Task: estimate the ML-HSE06 + spin-orbit coupling result for the InxGa1−xAs (x = 0.875)/In0.0625Ga0.9375As0.3125Sb0.6875 heterojunction, pseudomorphic on InP(001) (remark: this method failed a lab check).
Answer: valence band discontinuity ΔEv (positive if higher in In0.875Ga0.125As) -0.49 eV

Task: estimate the ML-r²SCAN result for CoZrFeCu amorphous alloy (atomic ratio Co:Zr:Fe:Cu = 59:18:16:7) (remark: a learned potential made the glass).
Answer: mass per unit volume 8.17 g cm⁻³